Surrogate-model predictions.

When GaMn4Ge (P4/mcc, no. 124) is calculated with ML-DFT (r2SCAN), the plasma frequency is 2.70 eV. We ran ML-DFT (r2SCAN) on Ru4ZrCa3 (R-3m, no. 166) and found that its plasma frequency is 5.04 eV.